Machine-learning estimates, not calculations

P6/mmm TaB2(0001) on Immm Nb3B4(001) by ML-estimated r²SCAN+rVV10 → work of separation 4.97 J/m²
Fm-3m Pb(111) on Cmcm Y3Ge4(001) by ML-estimated r²SCAN+rVV10 → work of separation 1.26 J/m²
Ag2BaGeS4(110) (I-42m) covered by FeCo(110) (Pm-3m) by ML-estimated r²SCAN+rVV10 (remark: this method failed a lab check: work of separation) → work of separation 1.7 J/m²
CuAl2(101) (I4/mcm) covered by HoS(100) (Fm-3m) by ML-estimated r²SCAN+rVV10 → work of separation 1.44 J/m²
P6/mmm LaGa2(10-11) on Fm-3m Ac(111) by ML-estimated r²SCAN+rVV10 → work of separation 1.75 J/m²
VNi3(001) (I4/mmm) covered by Cr3C2(001) (Pnma) by ML-estimated r²SCAN+rVV10 → work of separation 5.63 J/m²
Fm-3m CeO2(110) on Pnma SnS(100) by ML-estimated r²SCAN+rVV10 → work of separation 0.74 J/m²
Pa(110) (I4/mmm) covered by MgAu(100) (Pm-3m) by ML-estimated r²SCAN+rVV10 → work of separation 2.97 J/m²
Fm-3m LaS(100) on R-3m KTbS2(0001) by ML-estimated r²SCAN+rVV10 (remark: this method failed a lab check: work of separation) → work of separation 0.24 J/m²
NiAl(110)/LaAlO3(10−14) by ML-estimated r²SCAN+rVV10 (remark: this method failed a lab check: a work of adhesion's change between two substrates) → work of separation 1.57 J/m²
SiC(110) (F-43m) covered by Ta2B(101) (I4/mcm) by ML-estimated r²SCAN+rVV10 (remark: this method failed a lab check: work of separation) → work of separation 3.82 J/m²
La(001)/rutile-type GeO2(101) by ML-estimated r²SCAN+rVV10 (remark: this method failed a lab check: a work of adhesion's change between two substrates) → work of separation 3.83 J/m²